Machine-learning estimates for possibly hypothetical materials (not first-principles results):

| formula | theory | remark | hole barrier from the first layer into the second [eV] |
|---|---|---|---|
| interface of β-(Al<sub>x</sub>Ga<sub>1−x</sub>)<sub>2</sub>O<sub>3</sub> (x = 0.125) with β-Al<sub>0.25</sub>In<sub>0.5</sub>Ga<sub>1.25</sub>O<sub>3</sub> on a (−201) β-Al<sub>1.5</sub>In<sub>0.5</sub>O<sub>3</sub> substrate | an ML model of a dielectric-dependent hybrid with spin–orbit coupling | this method failed a lab check | -0.38 |